A fitted model's guesses for possibly hypothetical materials

Sr₇Mg₅Si₈O₂₈ in P1, no. 1 by ML-r2SCAN -> hole mass 15 m_e
amorphous Nb53Ti47 oxide by ML-r2SCAN with HSE06's shift (remark: a learned potential made the glass; this method failed a lab check) -> estimated Tauc gap 4.1 eV